Estimates from a network trained on simulations.

[ML-r²SCAN] Al₃O₇P(101̄0) (P31m): ionisation energy = 7.64 eV
[ML-r2SCAN+rVV10] GaRa₂SbS₅(210) (Pnma): ionisation energy = 4.98 eV
[ML-r2SCAN+rVV10] B₂FeTe₂(100) (P2₁): ionisation energy = 4.62 eV
[ML-r²SCAN] CrNa₃As₄(001) (P2₁2₁2): ionisation energy = 3.02 eV
[ML-r²SCAN] K3LaN2 (Pmc21), (011) surface: ionisation energy = 1.52 eV
[ML-r2SCAN+rVV10] Al₂₄In₇YP₃₂(110) (P4̄3m): ionisation energy = 5.83 eV
[ML-r²SCAN] CuLu₂B₄O₁₀(101̄) (P2₁/c): ionisation energy = 6.04 eV
[ML-r²SCAN] Rb₂Te₅(010) (Cmcm): ionisation energy = 3.74 eV
[ML-r²SCAN] AgZnCl3 (R-3), (11-20) surface: ionisation energy = 7.05 eV
[ML-r²SCAN] GaIn₅Ni₃Li₆O₁₅(001) (C2/c): ionisation energy = 4.70 eV
[ML-r²SCAN] Y₂SnTe₄(101̄1) (R3̄m): ionisation energy = 5.17 eV
[ML-r²SCAN] ZnSiO3 (Fmmm), (101) surface: ionisation energy = 7.37 eV